Estimated by a model fitted to DFT

According to ML-predicted HSE06, Ge on Ti's site next to Sc on Ti's site in tetragonal SrTiO3 has a binding energy (positive if they attract) (Fermi level at the conduction band's bottom) of -0.14 eV.
At the ML-predicted r2SCAN level, the -4 state of Be_Ga with a neighbouring V_Ga in GaP (zinc-blende) shows an energy barrier for diffusion (excluding formation) of 2.09 eV.